# Predictions of a model fitted to DFT (not simulated directly)

Q: What does ML-r²SCAN+rVV10 with HSE06 band edges give for a tellurium atom occupying a selenium lattice site (Te_Se) in KCu2NbSe4 (Ama2) (remark: further charges may be stable)?
A: The transition level above valence band (+1/0) is 0.01 eV.

Task: estimate the ML-r²SCAN with HSE06 band edges result for Mn on Po's site in Ga2PoS4 (I4/m) (remark: further charges may be stable).
Answer: transition level above valence band (+1/0) 0.37 eV

Q: What does ML-DD-RSH-CAM give for a zirconium atom occupying a dysprosium lattice site (Zr_Dy) in RbDyS2 (R-3m) (remark: further charges may be stable; 4f levels left out)?
A: The transition level above valence band (+1/0) is 3.14 eV.

Q: What does ML-DD-RSH-CAM give for the hydrogen interstitial (H_i) in Ra2ZrS4 (P21/m) (remark: further charges may be stable)?
A: The transition level above valence band (+1/0) is 2.77 eV.

Task: estimate the ML-HSE06 result for a chlorine atom occupying a selenium lattice site (Cl_Se) in Sc2TeSe2 (Immm) (remark: further charges may be stable).
Answer: transition level above valence band (+1/0) 1.34 eV

Task: estimate the ML-DD-RSH-CAM result for a silver atom occupying a strontium lattice site (Ag_Sr) in ordered Sr0.2Ca0.8O (C2/m) (remark: further charges may be stable).
Answer: transition level above valence band (+1/0) 1.57 eV

Task: estimate the ML-HSE06 result for a cobalt atom occupying a magnesium lattice site (Co_Mg) in BaSr2MgSi2O8 (P-3m1) (remark: further charges may be stable).
Answer: transition level above valence band (+1/0) 1.20 eV

Task: estimate the ML-r²SCAN with HSE06 band edges result for a vacancy on the oxygen sublattice (V_O) in NaPO3BiH3 (P63) (remark: further charges may be stable).
Answer: transition level above valence band (+1/0) 1.72 eV

Q: What does ML-r²SCAN with HSE06 band edges give for a magnesium atom occupying a copper lattice site (Mg_Cu) in chalcopyrite-type CuPN2 (remark: further charges may be stable)?
A: The transition level above valence band (+1/0) is 3.30 eV.

Q: What does ML-DD-RSH-CAM give for a vacancy on the sulfur sublattice (V_S) in Ge2SiS3 (P21212) (remark: further charges may be stable)?
A: The transition level above valence band (+1/0) is 0.45 eV.

Task: estimate the ML-DD-RSH-CAM result for the hydrogen interstitial (H_i) in BiInS3 (Pnma) (remark: further charges may be stable).
Answer: transition level above valence band (+1/0) 2.21 eV

Q: What does ML-HSE06 give for a beryllium-on-magnesium antisite defect (Be_Mg) in Mg5Be7As8 (P3m1) (remark: further charges may be stable)?
A: The transition level above valence band (+1/0) is 0.01 eV.